Estimated by a model fitted to DFT

Task: estimate the ML-predicted HSE06 result for the nearest-neighbour pair of a single C interstitial and Cl occupying one Si site in diamond cubic Si (remark: shallow levels aren't counted).
Answer: ε(+1/0) − E_V 1 eV

Task: estimate the ML-estimated HSE06 result for a nearest-neighbor pair of Se in place of one O atom and Li substituting for Al in sapphire (Al2O3) (remark: shallow levels aren't counted).
Answer: ε(0/-1) − E_V 2.5 eV